Zr22.3Si7.4La3Hf1O66.2 glass
functional: ML-r2SCAN+rVV10
remark: a learned potential made the glass
energy of formation ΔEf: -3.52 eV atom⁻¹

As1 Ga1 O1 Sr1 in P3c1, trigonal
functional: ML-r2SCAN
B0: 64 GPa

CaMnCl4 in P2/c
functional: ML-r2SCAN+rVV10
estimated E_gap: 3.81 eV

Al1 Cd1 Cl4 in P-1, triclinic, (1-11) surface plane
functional: ML-r2SCAN+rVV10
surface formation energy: 0.16 J/m^2